Estimates, from a fitted model

# ML-estimated bulk modulus [GPa]; ML-estimated formation enthalpy [eV/atom]
HoTe2 (P6/mmm) 63 -1.30
Cu1.95Ni0.05O 115 -0.60
K5FeB3F17 23.9 -3.10
Mn4Ho8Ba5S21 63 -2.10
B0.95Mg0.05 205 -0.14
Sr3Sn1.85Si0.15B6O16 93 -2.79
Sm2Ge2O7 139 -2.91
GdCsSe2 37.1 -1.98
LiNi 79 -0.05
CuSc2S4 89 -1.66
Li0.16Co0.84O 163 -1.42
Al5Ba6N 26.8 -0.39
SrTi(GeO3)3 103 -2.45
Ga2CaBa2N4 92 -0.83
Sr2CaCu0.5Cd1.5Bi2O8 81 -2.03
Fe0.2Co0.8I3O9 37.5 -0.53